Estimated by a model fitted to DFT

ML-predicted r²SCAN+rVV10 run on strontium(10-10) deposited on PtCoO₂(0001) finished: work of separation W_sep = 4.6 J/m^2
ML-predicted r²SCAN+rVV10 run on Pd₃Te₂(110) deposited on nickel ditelluride (0001) finished: work of separation W_sep = 1 J/m^2